Properties predicted by machine learning for known or invented materials (not simulated directly):

When the (100) facet of Sb₂O(TeO₃)₂ (space group Imm2) is calculated with ML-r2SCAN+rVV10, the valence band maximum below the vacuum level is 5.66 eV.
We ran ML-DFT (r2SCAN) on PrLa₄P₁₂ (space group Im3̄) and found that its plasma frequency is 2.22 eV.
We ran ML-DFT-PBEsol on YHfSn₃P₉Ru₃ (space group Im3̄) and found that its predicted Eg is 0.00 eV.
When a film of a-Zr₀.₆Si₀.₄O₁.₇₁N₀.₁₉ on gallium phosphide is calculated with ML-r2SCAN with hybrid band edges (remark: a learned potential made the glass; this method failed a lab check), the conduction band offset of the insulator with respect to the semiconductor is 1.43 eV.
We ran ML-DFT (r2SCAN) on the (011) facet of LaHo₆Sc₆Si₉Ir₆ (space group Cmcm) and found that its work function Φ is 3.51 eV.
When Fe2Ge2O7 (space group C2/c) is calculated with ML-DFT (r2SCAN), the electronic dielectric constant is 4.19.
When the (100) facet of LaYMg₄ (space group F4̄3m) is calculated with ML-RPBE, the energy of adsorption of OH (GGA-RPBE) is -2.02 eV.
We ran ML-DFT (r2SCAN) on La₂Pd₂O₇ (space group Fd3̄m) and found that its static dielectric constant ε0 is 19.4.
When NaK3FeH6 (space group R-3m) is calculated with ML-DFT (r2SCAN), the conduction-band effective mass is 1.04 mₑ.
We ran ML-DFT (r2SCAN) on the (0001) facet of K₂AgIn₄Rh₅F₃₀ (space group P3̄) and found that its valence band maximum below the vacuum level is 5.75 eV.
When niobium dissolved at low concentration in tin (Sn) (space group P6₃/mmc) is calculated with ML-DFT (r2SCAN), the E_sol relative to the pure solute element is 2.34 eV.
We ran ML-DFT (r2SCAN) on Na₃Cu₄Pt₁₂ (space group Im3̄) and found that its formation energy is -0.21 eV per atom.
We ran ML-DFT (r2SCAN) on Al2SiSe (space group I-42d) and found that its formation energy is -0.35 eV per atom.
When a-Hf₀.₉₃Nb₀.₀₇ON₀.₆₉ is calculated with ML-r2SCAN with HSE06's shift (remark: a learned potential made the glass; this method failed a lab check), the predicted Tauc band gap is 3.20 eV.
When FeScF6 (space group Fm-3m) is calculated with ML-r2SCAN+U and HSE06, the static dielectric constant ε0 is 7.5.
When a film of orthorhombic phosphorus(010) on tetragonal tungsten trioxide (001) is calculated with ML-r2SCAN+rVV10 with HSE06 band edges, the valence band offset of the film with respect to the substrate is 2.17 eV.
When the (112̄0) facet of Ba₃MgV₂O₉ (space group P6₃/mmc) is calculated with ML-r2SCAN+rVV10, the surface energy γ is 1.04 J m⁻².
We ran ML-DFT-PBEsol on HfUInRhSe₂ (space group P2₁3) and found that its predicted Eg is 0.00 eV.
When the (011) surface of EuOsGe2 (space group P21/m) is calculated with ML-DFT (r2SCAN), the work function Φ is 3.10 eV.
When Y₄AlGaSi₂Ni₂ (space group P1) is calculated with ML-DFT (r2SCAN), the formation energy is -0.73 eV per atom.
We ran ML-r2SCAN+rVV10 on Ag(001) on NaTaO3(001) (orthorhombic perovskite structure) (remark: this method failed a lab check) and found that its W_sep is 0.63 J m⁻².
When a neutral rhodium vacancy in In₁₀Ge₂Rh₃Au₆ (space group Cm) (Rh-rich) is calculated with ML-DFT (r2SCAN), the E_f is 1.26 eV.
When Gd2PdP2 (space group P63/mmc) is calculated with ML-r2SCAN+rVV10, the bulk modulus B is 106 GPa.
When Cu₂Ti₃O₈ (space group C2/m) is calculated with ML-r2SCAN+U, with HSE06's ε∞, the static dielectric constant ε0 is 46.6.